Throughout this document, values are a machine-learned model's estimates of what the named functional would produce, not calculations or measurements. Some random noise has been added.

Estimated r2SCAN+rVV10 puts the relaxed separation work (lower of the values for leaving the impurity on the film or on the substrate) for Pb (001) on ζ-Fe2N-type Mo2C (101) with N at 2.4 atoms per nm² trapped beneath the film (remark: this method has passed no lab check, and failed one on pairs that react) at 1.1 J/m^2.
With exchange and correlation described by estimated HSE06, the pairing energy (positive means attraction) for neutral pair from neutral constituents for a Li–Sb defect pair (Li<sub>i</sub>–Sb<sub>O</sub>) in HfZrO<sub>4</sub> (HZO) (No. 7, ordered alloy phase) is 2.33 eV.
Entry for the Ag interstitial at the buried interface of V3Sn-covered Si (110) (remark: an idealized interface): estimated r2SCAN segregation energy (negative when the best interface site is more stable than a site inside the semiconductor) = -1.7 eV.
Modelling an arsenic-for-lanthanum substitution complexed with a silicon-for-oxygen substitution in rhombohedral lanthanum aluminate with estimated HSE06, one finds that the binding energy (positive if they attract) (between neutral defects) is 5.7 eV.
The short answer is that the estimated HSE06 binding energy for neutral defects (isolated defects minus complex) for interstitial Pd next to interstitial W in zinc-blende GaP (F-43m) is about 1.07 eV.
The estimated r2SCAN functional places the interface segregation energy (referenced to the dopant inside the semiconductor, negative if the best interface site attracts it) for the Rh (fcc)/Ge (001) interface with Bi at a site normally held by Ge (remark: an idealized interface) at -1.4 eV.
Within the estimated HSE06 approximation, the binding energy (positive if they attract) (between neutral defects) for the B_i–F_i complex in cubic ZnTe takes the value 3.0 eV.
Method: estimated HSE06; property: pairing energy (neutral pair from neutral constituents, positive means attraction); structure: the (Se_O + Ta_i) complex in hafnium oxide (HfO2) (Pca21); value: 0.86 eV.
